{"formula": "amorphous hafnium boron zirconium oxide (B/(Hf+B+Zr) = 0.25, Zr/(Hf+B+Zr) = 0.15)", "xc": "ML-r²SCAN+rVV10", "remark": "a learned potential made the glass", "ΔE_form [eV/atom]": -3.46}
{"formula": "LaS/AlP(001)", "xc": "ML-r²SCAN", "interfacial energy γ [J m-2]": 0.72}
{"formula": "VRh/ZnO(0001)", "xc": "ML-r²SCAN", "interfacial energy γ [J m-2]": -1.14}
{"formula": "Ti₅Te₄/N-terminated diamond(110)", "xc": "ML-r²SCAN", "interfacial energy γ [J m-2]": 4.41}
{"formula": "RbK2Au3As2", "sg": "R-3m", "xc": "ML-HSE06", "predicted band-gap energy [eV]": 1.46}
{"formula": "triclinic TiNbF₆", "sg": "P1̄, No. 2", "xc": "ML-r²SCAN+U", "hole effective mass mp* [m_e]": 7.1}
{"formula": "CaMgP2Se6", "sg": "R3", "xc": "ML-r²SCAN+rVV10", "B0 [GPa]": 25.1}
{"formula": "interface between crystalline Mo₃Ta and amorphous ZrO₂, interfacial oxygen 4.5 nm⁻²", "xc": "ML-r²SCAN", "remark": "a learned potential made the glass; this method failed a lab check", "effective metal work function [eV]": 4.07}
{"formula": "Sc18Si2Te10Se5", "sg": "P42/m", "xc": "ML-r²SCAN", "ρ(300 K) [μΩ·cm]": 70}
{"formula": "Cr2Ni13", "sg": "P-1", "case": "(010) surface", "xc": "ML-r²SCAN", "WF [eV]": 4.57}
{"formula": "La4Rh3 on AlGaN2(0001)", "xc": "ML-r²SCAN with HSE06 band edges", "remark": "this method failed a lab check", "n-type barrier height [eV]": 0.92}
{"formula": "tetragonal Pt₅ZnBi", "sg": "P4/mmm, No. 123", "xc": "ML-revTPSS", "predicted band-gap energy [eV]": 0.00}
{"formula": "Pnma PtSi(101) on P63/mmc Ru(0001)", "xc": "ML-r²SCAN+rVV10", "remark": "this method failed a lab check", "work of separation [J m-2]": 3.99}
{"formula": "triclinic Ba₃AlF₉", "sg": "P1̄, No. 2", "xc": "ML-r²SCAN", "shear modulus of elasticity [GPa]": 21.2}
{"formula": "PrPdO4", "sg": "P21/c", "xc": "ML-r²SCAN+U", "remark": "without LO-TO splitting", "highest Γ-point phonon frequency [cm⁻¹]": 675}
{"formula": "monoclinic Mg₇Sc₃Be₄P₃O₂₃", "sg": "P2/c, No. 13", "xc": "ML-r²SCAN", "remark": "without LO-TO splitting", "highest Γ-point phonon frequency [cm⁻¹]": 1115}
{"formula": "orthorhombic Ta₂Fe₆C", "sg": "Cmmm, No. 65", "xc": "ML-r²SCAN", "shear modulus of elasticity [GPa]": 95}
{"formula": "Al3O5F3", "sg": "Cc", "case": "(010) surface, from the bulk band edges", "xc": "ML-r²SCAN+U", "ionization energy [eV]": 8.15}
{"formula": "monolayer PtTe₂/VS₂ interface", "xc": "ML-r²SCAN+rVV10 with HSE06 band edges", "remark": "this method failed a lab check", "n-type barrier height [eV]": 0.91}
{"formula": "triclinic Na₂MnGeC₈O₁₃", "sg": "P1, No. 1", "xc": "ML-r²SCAN+rVV10", "B0 [GPa]": 24.6}
{"formula": "monoclinic Ga₃SiCN₃", "sg": "Pm, No. 6", "case": "(010) facet", "xc": "ML-r²SCAN", "surface energy σ [J m-2]": 2.23}
{"formula": "cubic elemental iron", "sg": "Fm3̄m, No. 225", "case": "dilute Co impurity", "xc": "ML-r²SCAN", "solution energy referenced to the solute's elemental chemical potential [eV]": -0.06}
{"formula": "CaMnFe2F9", "sg": "P21/m", "case": "Fe and Ca on each other's sites, charge: 0", "xc": "ML-r²SCAN+U", "energy cost of swapping two nearby atoms [eV]": 0.71}
{"formula": "amorphous La68Hf32 oxide", "xc": "ML-r²SCAN+rVV10", "remark": "a learned potential made the glass", "ΔE_form [eV/atom]": -3.74}